Approximate values: calculated results with some random noise added.

Modelling N in place of Si at the interface of GaP on Si(001) (1.69×10¹⁴ per cm²) (remark: another sort of site lies lower) with approximate DFT-r2SCAN, one finds that the energy of the interstitial configuration at the interface, measured from the primary interface site is -0.30 eV.
Entry for the P31c Si3N4(10-10)/Pnma GdScO3(100) heterojunction (remark: 4f levels left out): approximate r²SCAN+rVV10 with HSE06 band edges electron barrier from GdScO3 into Si3N4 = 1.75 eV.
With exchange and correlation described by approximate DFT-HSE06, the binding energy Eb for Fermi level at the valence band maximum (> 0 is attractive) for F at the O position paired with F at the O position in B1 MgO is -0.3 eV.
For reference, the approximate DFT-r2SCAN vacancy–solute binding energy (positive values indicate attraction) for diffusion of the Ru_Mo-v_Mo complex in bcc Mo is 0.38 eV.
Turning to Pm-3m NbIr3(111)/R-3m Bi4Se3(0001), the approximate r²SCAN+rVV10 separation work amounts to 1.96 J m-2.
The entry for N on O's site next to Sb on Sn's site in rutile SnO2 (P42/mnm) records the approximate DFT-HSE06 (+/0) level relative to the valence band maximum as about 1.8 eV.
